# Approximate values from a learned model for real and hypothetical materials

junction between InP and InxAl1−xAs (x = 0.625), (001) orientation, at the in-plane lattice constant of In0.625Ga0.375As0.375P0.625 by ML-HSE06 + SOC (remark: this method failed a lab check) → valence-band offset (InP minus In0.625Al0.375As) -0.32 eV